Cu1 N10 [P-1], copper vacancy defect
functional: ML-HSE06
remark: further charges may be stable
(0/+1) defect level above the top of the valence band: 0.42 eV

Pd(001) deposited on Hf-terminated SrHfO3(010) (orthorhombic perovskite structure)
functional: ML-r2SCAN+rVV10 with HSE06 band edges
n-SBH: 3.15 eV

Ge–Se–S glass (28 at.% Ge, 22 at.% Se and 50 at.% S)
functional: an ML model of a learned potential
density: 2.81 g/cc

Al4 Cu1 O13 Sc2 Y2 [P21/c]
functional: ML-r2SCAN and HSE06
static relative permittivity: 13.8

Ag5 In6 Pd5 Sr2 [C2/m]
functional: ML-r2SCAN
rigidity modulus: 22.9 GPa

ZrSi/ZnTe(001) contact
functional: ML-r2SCAN
interface energy per unit area: 0.71 J m⁻²

Ga3 N5 W1 [P21]
functional: ML-GW (G0W0 from r2SCAN)
predicted band-gap energy: 3.05 eV

O16 Se3 Te3 Zn4 [C2/m]
functional: ML-r2SCAN
remark: without LO-TO splitting
highest Γ-point phonon frequency: 869 cm-1